Properties predicted by machine learning for possibly hypothetical materials

At the ML-r2SCAN+rVV10 level, trigonal CdBr2 (space group P-3m1, no. 164) (temperature: 300) shows an average lattice thermal conductivity κL at 300 K without isotope scattering (Boltzmann transport equation, r2SCAN) of 1.81 W/m·K.

At the ML-hybrid DFT (HSE06) level, monoclinic Ra4Ca6Ta5V5O30 (space group P21/c, no. 14) shows a predicted band gap Eg of 2.21 eV.